Predictions of a model fitted to DFT for real and hypothetical materials (not calculations).

| Formula | Symmetry | Case | Method | Result |
|---|---|---|---|---|
| tetragonal ordered Mg<sub>0.5</sub>Cd<sub>0.5</sub>GeAs<sub>2</sub> | I-4 | - | ML-r2SCAN | largest shear d 2.48 pC/N |
| La6N2Se3S | C2/m | - | ML-r2SCAN | states at the Fermi level 0.378 per eV per atom |
| VFe14Co | Cmmm | - | ML-r2SCAN | lowest plasma frequency 4.50 eV |
| Y2Cu2In | P4/mbm | - | ML-r2SCAN | reflectance (550 nm) 47.0 % |
| orthorhombic Ir<sub>3</sub>Au<sub>13</sub> | Amm2 | - | ML-r2SCAN | Young's modulus 82 GPa |
| Al<sub>0.5625</sub>In<sub>0.4375</sub>As/ZnTe<sub>0.6875</sub>Se<sub>0.3125</sub> interface, pseudomorphic on ZnTe(001) | - | - | ML-HSE06+SOC | predicted first layer's gap 1.18 eV |
| cubic K<sub>9</sub>Co<sub>2</sub>S<sub>7</sub> | P2<sub>1</sub>3 | - | ML-r2SCAN+rVV10 | universal anisotropy index 0.131 |
| SrCa2MgF8 | Pmmm | - | ML-r2SCAN | hole mass (along c) 5.8 m_e |
| tetragonal C<sub>8</sub>H<sub>8</sub>Br<sub>2</sub>NiN<sub>4</sub> | I4<sub>1</sub>22 | - | ML-r2SCAN+rVV10 and HSE06 | largest longitudinal d 0.0 pC/N |
| AlSb (110)/InSe (0001) [P6<sub>3</sub>/mmc] interface | - | - | ML-r2SCAN+rVV10 | interface dipole -0.05 eV |
| Ge3H4Pd2C4N4O2 | P-1 | - | ML-r2SCAN+SOC | conduction spin splitting coefficient α 0.0000 eV Å |
| tetragonal LiSnGe<sub>2</sub> | I-42d | - | ML-r2SCAN | reflectance (650 nm) 41.2 % |
| monoclinic ordered Zn<sub>0.5</sub>Cd<sub>0.5</sub>Ag<sub>2</sub>As<sub>2</sub>O<sub>5</sub> | P2<sub>1</sub> | at T = 300 K | ML-r2SCAN | four phonon percent of heat carrying phonons scattering 25.9 |
| tetragonal TaNb<sub>3</sub>Ga<sub>2</sub>Mo<sub>15</sub>N<sub>14</sub> | P-4 | - | ML-r2SCAN | longitudinal sound speed 7.49 km/s |
| tetragonal ZnGeTeO<sub>6</sub> | P4<sub>2</sub>nm | - | ML-r2SCAN | predicted least direct gap 1.46 eV |
| ThOs2Ge2 | I4/mmm | - | ML-r2SCAN | Poisson ratio 0.300 |